These calculated values have been blurred a little, so none is exact

## wurtzite AlN, S on N's site next to S on N's site
approximate HSE06 results
energy released by the reaction S_N(0) + S_N(+1) → S_N–S_N(+1): -0.24 eV

## diamond-cubic Ge, S on the Ge sublattice adjacent to C at a site normally held by Ge
approximate HSE06 results
binding energy (attraction positive) for C_Ge(0) + S_Ge(+1) → C_Ge–S_Ge(+1): 0.89 eV

## monoclinic HfO2, N_O-S_O complex
approximate HSE06 results
remark: a level of N_O–S_O may be missing
fixed-charge binding energy for N_O(-1) + S_O(+2) → N_O–S_O(+1): 1.56 eV

## Hf0.5Zr0.5O2 in hafnia's polar orthorhombic form, with Hf and Zr in alternate (001) planes, Y atom occupying a Zr site next to an Y_Zr substitution
approximate HSE06 results
remark: the host may rearrange around Y_Zr–Y_Zr(+1); the host may rearrange around Y_Zr(+1)
binding energy (Fermi level at the host's own trapped hole's level): 0.76 eV

## tetragonal SrTiO3, vacant oxygen site next to a V_O vacancy
approximate HSE06 results
remark: sensitive to the host's soft mode; the perfect host can distort, which the reference lacks; v_O–v_O(+4) may not be converged
binding energy (positive if they attract) (Fermi level at the host's own trapped hole's level): 0.06 eV

## tungstenite (WS2) [P63/mmc], vacancy on the W sublattice and the Ta_W substitutional defect on neighbouring sites
approximate HSE06 results
remark: Ta_W–v_W(-3) may not be converged
pair binding energy at total charge -3: -1.01 eV

## zircon, ZrSiO4, Y at a site normally held by Zr directly beside substitutional N on the O site
approximate HSE06 results
binding energy (positive if they attract) (between neutral defects): 1.29 eV

## 4H-SiC, substitutional F on the C site directly beside interstitial O
approximate HSE06 results
binding energy at E_F = mid-gap: 5.49 eV

## diamond cubic Si [Fd-3m], In in place of one Si atom beside substitutional Al on the Si sublattice
approximate HSE06 results
energy lowering upon pairing, Al_Si(-1) + In_Si(0) → Al_Si–In_Si(-1): 0.34 eV

## wurtzite GaN, nearest-neighbour pair of S occupying one N site and substitutional As on the N site
approximate HSE06 results
binding energy at E_F = the conduction band's bottom: 0.29 eV

## hexagonal BN, Mg replacing a B atom beside C at a B site
approximate HSE06 results
binding energy (positive if they attract) (C_B(+1) + Mg_B(0) → C_B–Mg_B(+1)): 1.23 eV

## zinc-blende SiGe [F-43m], Si vacancy beside a B_Si substitution, an ordered alloy
approximate HSE06 results
remark: B_Si–v_Si can rearrange into a lower defect; B_Si(-1) can rearrange into a lower defect
Fermi-level-dependent binding energy at mid-gap: -0.12 eV

## zinc-blende GaAs [F-43m], nearest-neighbor pair of N at an As site and an As atom occupying a Ga site
approximate HSE06 results
binding energy (positive if they attract) (between neutral defects): 0.9 eV

## zinc-blende ZnS [F-43m], Cl_S-V_S complex
approximate HSE06 results
remark: the host may rearrange around Cl_S–v_S(0)
binding energy of the complex formed via Cl_S(+1) + v_S(-1) → Cl_S–v_S(0): 0.44 eV

## HfSiO4 [I41/amd], B substituting for Si paired with one Ti atom in place of a host Hf atom at nearest-neighbour distance
approximate HSE06 results
binding energy (positive if they attract) (B_Si(-1) + Ti_Hf(0) → B_Si–Ti_Hf(-1)): 0.95 eV

## monoclinic ZrO2 [P21/c], nearest-neighbor pair of a Si atom occupying a Zr site and La substituting for Zr
approximate HSE06 results
remark: the host may rearrange around La_Zr–Si_Zr(+2); the host may rearrange around La_Zr(+2)
equilibrium binding energy at the host's own trapped hole's level: 0.73 eV

## bixbyite In2O3, Ga on the In site beside Ga replacing an In atom
approximate HSE06 results
binding energy (positive if they attract) (between neutral defects): -0.11 eV

## corundum (Al2O3), Zr substituting for Al beside substitutional C on the O sublattice
approximate HSE06 results
energy released by the reaction C_O(0) + Zr_Al(+1) → C_O–Zr_Al(+1): 0.4 eV

## InGaZnO4 [P2/m], Al_Zn-Sn_In complex, an ordered alloy
approximate HSE06 results
fixed-charge binding energy for Al_Zn(+1) + Sn_In(+1) → Al_Zn–Sn_In(+2): -0.33 eV

## β-Ga2O3, Ca on Ga's site next to Ti on Ga's site
approximate HSE06 results
binding energy for all-neutral constituents: 3.58 eV

## 2H-WSe2, vacancy of W next to a vacancy of W
approximate HSE06 results
remark: the host may rearrange around v_W–v_W(-1)
binding energy for v_W(-1) + v_W(0) → v_W–v_W(-1): 2.62 eV

## fluorite CaF2, V_F-H_i pair
approximate HSE06 results
stabilization energy of the pair in v_F(+1) + H_i(+1) → v_F–H_i(+2): -0.27 eV

## rock-salt MgO, nearest-neighbour pair of a vacancy left by a missing O atom and B at a site normally held by Mg
approximate HSE06 results
remark: B_Mg–v_O can rearrange into a lower defect
pair binding energy (B_Mg(+1) + v_O(0) → B_Mg–v_O(+1)): -0.09 eV

## zinc-blende GaP [F-43m], single H interstitial in the first coordination shell of the O-on-P substitution
approximate HSE06 results
binding energy (positive if they attract) (O_P(+1) + H_i(+1) → O_P–H_i(+2)): 0.57 eV

## diamond, first-neighbour pair formed by a vacant C site and a vacancy left by a missing C atom
approximate HSE06 results
binding energy (positive if they attract) (v_C(+1) + v_C(+1) → v_C–v_C(+2)): 3.75 eV

## zinc-blende InP, nitrogen replacing a phosphorus atom next to sulfur at a phosphorus site
approximate HSE06 results
neutral complex dissociation energy: -0.01 eV

## hexagonal La2O3, Hf on La's site next to Hf on La's site
approximate HSE06 results
remark: a level of Hf_La(0) may be missing
neutral binding energy: 0.97 eV

## β-Si3N4, C_N-O_N complex
approximate HSE06 results
remark: C_N–O_N(-2) has rearranged away from the named sites; the host may rearrange around C_N–O_N(-2); the host may rearrange around O_N(-1)
pair binding energy (C_N(-1) + O_N(-1) → C_N–O_N(-2)): -0.48 eV

## rhombohedral LaAlO3, Ca_La-H_i pair
approximate HSE06 results
defect-pair binding energy for Ca_La(-1) + H_i(-1) → Ca_La–H_i(-2): 0.21 eV

## alpha-quartz SiO2 [P3221], C occupying one O site next to C at a site normally held by O
approximate HSE06 results
remark: C_O–C_O(-4) may not be converged
defect-pair binding energy for C_O(-2) + C_O(-2) → C_O–C_O(-4): -2.13 eV

## orthorhombic Si2N2O, complex of substitutional B on the Si sublattice and F replacing an O atom
approximate HSE06 results
equilibrium binding energy at the valence band's top: 1.05 eV